# Predictions of a model fitted to DFT for possibly hypothetical materials (not simulated directly)

Within ML-DFT-r2SCAN, Pd2Pt4Te (space group C2/m) is found to have a permittivity at 633 nm (ε2) of 24. Within ML-DFT-r2SCAN, tetragonal ZnAuRhHf (space group I-4m2) is found to have a permittivity at 633 nm (ε2) of 26. Within ML-DFT-r2SCAN, Zn32Co7NiRu8 (space group Imm2) is found to have a permittivity at 633 nm (ε2) of 23. tetragonal Au4Pt2Fe5Na (space group I4/mmm) was studied in ML-DFT-r2SCAN, where its permittivity at 633 nm (ε2) equals 18. tetragonal WNi6Fe4GaAl2 (space group P4/mmm) was studied in ML-DFT-r2SCAN, where its permittivity at 633 nm (ε2) equals 25. rhombohedral GaZnPdCa (space group R3m) was studied in ML-DFT-r2SCAN, where its permittivity at 633 nm (ε2) equals 7. Within ML-DFT-r2SCAN, hexagonal InAu2La (space group P63/mmc) is found to have a permittivity at 633 nm (ε2) of 11. Within ML-r²SCAN+rVV10, tetragonal BiNiBa (space group I41md) is found to have a permittivity at 633 nm (ε2) of 11. tetragonal Ag4MgLa5 (space group P4/mmm) was studied in ML-DFT-r2SCAN, where its permittivity at 633 nm (ε2) equals 14. Within ML-DFT-r2SCAN, Sc2Zr (space group P63/mmc) is found to have a permittivity at 633 nm (ε2) of 21. Within ML-DFT-r2SCAN, monoclinic Y4GeAs2S (space group P2/m) is found to have a permittivity at 633 nm (ε2) of 9. cubic IrNiMgSc (space group F-43m) was studied in ML-DFT-r2SCAN, where its permittivity at 633 nm (ε2) equals 12.